Surrogate-model predictions for possibly hypothetical materials

We ran ML-r2SCAN meta-GGA on the (10-12) surface of YMg6Al3Ga3Ni15 (space group P-6) and found that its E$_{surf}$ is 1.64 J/m2.
When a (110) slab of Mo$_5$N$_4$ (space group Pmm2, #25) is calculated with ML-r2SCAN meta-GGA, the E$_{surf}$ is 2.66 J/m2.